Estimates, from a fitted model

# ML-estimated lattice thermal conductivity [W/mK]; ML-estimated formation enthalpy [eV/atom]; ML-estimated Debye temperature [kelvin]; ML-estimated modulus of compression [gigapascals]
WSb2Te 3.0, -0.07, 210, 68
LuClSn 3.3, -1.43, 220, 54
Tb3Sb5Pt6 (Pmmn) 1.8, -0.97, 200, 124
Ge0.9504Sn0.0396Hf0.02Te 1.3, -0.22, 210, 36.0
CeAuAg 2.0, -0.53, 170, 73
AsSbS4 1.3, -0.19, 210, 20.1
Sn6Al2Ca5 1.7, -0.56, 250, 47.5
CoV3B2 37, -0.60, 730, 255
HgSrTe2 0.47, -1.01, 150, 33.1
Cd2LaSb2 1.8, -0.60, 200, 49.2
Na4Cd2NiCoSn3 1.1, -0.18, 210, 40.5
SnTaP 8, -0.51, 320, 144
Na2GeTe3 0.52, -0.61, 150, 18.8
ZnAgAs 1.0, -0.13, 230, 75
Cr0.07Mn0.93P 10, -0.53, 560, 124
Bi2Zn2Ca 1.9, -0.40, 190, 47.2
Si0.99Ti0.019Sm0.001Te 2.8, -0.14, 220, 30.2
Ce0.91Fe3.4Os0.6Sb11.97 (No. 204) 1.4, -0.23, 290, 92
Ti0.3W0.7B2 29, -0.53, 690, 309
TmB4C4 25, -0.36, 750, 177
CdSe0.34S0.66 7.2, -0.76, 200, 58
CrSb6Te2 1.1, -0.12, 190, 46.1
GdZn0.8Sb1.8Ga0.2 1.1, -0.73, 220, 61
YbZn2Ni2 5.3, -0.36, 260, 97
TiSeO 3.8, -2.18, 300, 51
Ni2Cu2Sr 4.8, -0.07, 290, 83
Ge0.891Sn0.099Ti0.02Te (No. 160) 1.2, -0.23, 210, 35.4
ZrCo0.94SbIr0.06 11, -0.80, 380, 138
Pd1.2Co1.8Tl2S2 1.6, -0.33, 190, 60
GeSbTe3 0.75, -0.13, 170, 35.5
Ta0.81CoSb0.96Bi0.04 3.0, -0.30, 330, 151
FeKAs 4.0, -0.40, 240, 35.2